Estimates for ideal, clean interfaces

Crystal, Method, Remark, Result
P-421c Pd4S(100) on F-43m AlP(110), surrogate r²SCAN+rVV10, this method failed a lab check: work of separation, work of separation per unit area 2.59 J/m2
V (110) bonded to TaN (11−20) (ε-TaN structure), surrogate r²SCAN+rVV10, "this method has passed no lab check, and failed one on pairs that react", interface separation energy 4.7 J/m2